# Neural-network predictions (not simulated directly)

With ML-DFT (r2SCAN), we obtain for IrNi3O (150) [Cmcm, #63] a r²SCAN adsorption energy of H of -0.73 eV. With ML-DFT (r2SCAN), we obtain for In4Ni3Th3 (110) [I-43d, #220] a r²SCAN adsorption energy of O of -2.59 eV. With ML-DFT (r2SCAN), we obtain for FeTi4Sb2 (102) [I4/mcm, #140] a r²SCAN adsorption energy of H of -1.13 eV. With an ML model of the study of adsorption in HSE06 (starting from r2SCAN's structures), we obtain for zirconium(IV) oxide (100) [P42/mnm, #136] an energy of adsorption of CO from the Heyd–Scuseria–Ernzerhof (HSE06) functional of -0.25 eV. Calculations on Ga3Ni4Si (110) [Im-3m, #229] with ML-RPBE yield a ΔE_ads(OH) at the RPBE level of 0.09 eV. Calculations on BeNi2Mn3Ge3 (0001) [P63/mmc, #194] with ML-RPBE yield an E_ads(S) from RPBE of -1.39 eV. Calculations on Sn4GaIn3GeS3 (021) [Pmmn, #59] with ML-RPBE yield an E_ads(Cl) from RPBE of -0.71 eV. Calculations on Ru2Ag36Cu22In3Al4 (210) [C2, #5] with ML-DFT (r2SCAN) yield a r²SCAN adsorption energy of H of -0.43 eV. With ML-RPBE, we obtain for the (100) surface of Sc2PtGe [P21/m] an E_ads(N) from RPBE of -0.72 eV. With ML-RPBE, we obtain for Zn5Ru8B4 (010) [Cmmm, #65] an E_ads(O) from RPBE of 0.11 eV. With ML-DFT (r2SCAN), we obtain for ZnPd6La (114) [P4/mmm, #123] a DFT-r2SCAN H2O adsorption energy of -0.73 eV. Calculations on CuSr (11-21) [P63/mmc, #194] with ML-DFT (r2SCAN) yield a r²SCAN adsorption energy of F of -3.00 eV. With ML-RPBE, we obtain for VTaTiSc2S (113) [P4/nmm, #129] an E_ads(H) from RPBE of -0.99 eV. With ML-RPBE, we obtain for Y3Fe2U3 (010) [Cmcm, #63] an E_ads(S) from RPBE of -3.18 eV. With ML-RPBE, we obtain for GeIrS (001) [P21, #4] an E_ads(H) from RPBE of -0.34 eV. Calculations on AlLiSiO4 (101) [I-4, #82] with an ML model of the study of adsorption in HSE06 (starting from r2SCAN's structures) yield an energy of adsorption of OH from the Heyd–Scuseria–Ernzerhof (HSE06) functional of 0.98 eV. With ML-RPBE, we obtain for the (101) surface of CuAs2 [Pnnm] an E_ads(H) from RPBE of 0.20 eV. Calculations on iron monoarsenide (103) [I41md, #109] with an ML model of the study of adsorption in HSE06 (starting from r2SCAN's structures) yield a ΔE_H* (HSE06) of -0.31 eV. With an ML model of the study of adsorption in HSE06 (starting from r2SCAN's structures), we obtain for NbTa3C4 (111) [Pm-3m, #221] a ΔE_H* (HSE06) of -0.88 eV. With an ML model of the study of adsorption in HSE06+D4 (starting from r2SCAN's structures), we obtain for Ni3BiSi2 (101) [C2/m, #12] a HSE06-D4 adsorption energy of H2O of -0.53 eV. Calculations on AlAu3Sc4 (0001) [R-3m, #166] with ML-RPBE yield a ΔE_ads(OOH) at the RPBE level of 1.92 eV. Calculations on CoCr (112) [I41/amd, #141] with an ML model of the study of adsorption in HSE06 (starting from r2SCAN's structures) yield a ΔE_H* (HSE06) of -0.90 eV. Calculations on the (132) surface of NiPtGe2 [Pmn21] with ML-RPBE yield an E_ads(H) from RPBE of -0.14 eV. With an ML model of the study of adsorption in HSE06+D4 (starting from r2SCAN's structures), we obtain for ZrHf4N5 (001) [I4/m, #87] a N adsorption energy (HSE06+D4) of -0.03 eV.